Machine-learning estimates, not calculations

Formula, Functional, Remark, Ideal work of separation (W_sep) [J/m2]
R3m MoS2(0001) on Fm-3m PbTe(111), surrogate r2SCAN+rVV10, -, 0.28
C222_1 Y3TaO7(100)/R-3c lanthanum aluminate (11-20) stack, surrogate r2SCAN+rVV10, -, 1.53
Pbam Ru5Si3(010) on Fd-3m LuRh2(100), surrogate r2SCAN+rVV10, -, 4.06
P63/mmc Ti3Al(0001) on Pca21 HfO2(210), surrogate r2SCAN+rVV10, this method failed a lab check: work of separation, 2.2